Estimated by a model fitted to DFT

crystal  method  work of separation (WoS) [J/m^2]
cubic LaPb3(100) on top of hexagonal Ru(10-11)  ML-r2SCAN+rVV10  3.03